# A fitted model's guesses (not calculations)

- monoclinic C8H13NO3S [No. 4]: ML-r2SCAN meta-GGA static dielectric constant 3.70
- SrMg2Y6O12 [P-6]: ML-PBE0 static dielectric constant 24.3
- Ca2GeO3F2 [I4/m]: ML-r2SCAN meta-GGA static dielectric constant 9.8
- Cu2O [Fd-3m]: ML-r2SCAN meta-GGA static dielectric constant 4.77
- monoclinic Sr6PdTe5 (strontium palladium telluride) [No. 12]: ML-r2SCAN and r2SCAN+rVV10 static dielectric constant 12.1
- trigonal RbCaAlH6 (rubidium calcium aluminum hydride) [No. 150]: ML-r2SCAN meta-GGA static dielectric constant 8.1
- monoclinic KAgFeNbO5 [No. 14]: ML-r2SCAN and HSE06 static dielectric constant 22.1
- trigonal Ba3Sc2NpO9 (barium scandium neptunium oxide) [No. 164]: ML-r2SCAN and PBEsol static dielectric constant 25.8
- tetragonal ZnFe2S4 (zinc iron sulfide) [No. 121]: ML-r2SCAN and r2SCAN+rVV10 static dielectric constant 10.9
- Ca3ZnAl4O10 [Pca21]: ML-r2SCAN meta-GGA static dielectric constant 9.3
- orthorhombic CaMgF4 (calcium magnesium fluoride) [No. 36]: ML-r2SCAN+rVV10 static dielectric constant 9.0
- hexagonal Sc2CuMoCO7 [No. 194]: ML-r2SCAN+U and HSE06 static dielectric constant 16.7
- trigonal PbLa2Cl2 (lead lanthanum chloride) [No. 164]: ML-HSEsol static dielectric constant 22.3
- K2NaMgO4 [P21/m]: ML-r2SCAN+U and HSE06 static dielectric constant 6.7
- monoclinic RbPbBiO3 (rubidium lead bismuth oxide) [No. 11]: ML-r2SCAN meta-GGA static dielectric constant 12.5
- Rb5LaH12N12Cl6 [Amm2]: ML-r2SCAN meta-GGA static dielectric constant 6.49
- tetragonal Ca3Sc2O6 (calcium scandium oxide) [No. 139]: ML-r2SCAN meta-GGA static dielectric constant 30.6
- tetragonal AgCa4O4Cl [No. 85]: ML-r2SCAN and r2SCAN+rVV10 static dielectric constant 12.7
- GaBiO3 [C2/m]: ML-r2SCANh static dielectric constant 28.0
- monoclinic K2YPuSe4 (potassium yttrium plutonium selenide) [No. 10]: ML-r2SCAN and r2SCAN+rVV10 static dielectric constant 12.2
- YTaO4 [C2/c]: ML-HSEsol static dielectric constant 18.2
- BaTeTi2O6 [Pna21]: ML-r2SCANh static dielectric constant 18.5
- orthorhombic PrVTeO6 [No. 26]: ML-r2SCAN+U and HSE06 static dielectric constant 16.6
- trigonal lanthanum oxysulfide (La2O2S) [No. 164]: ML-r2SCAN meta-GGA static dielectric constant 16.0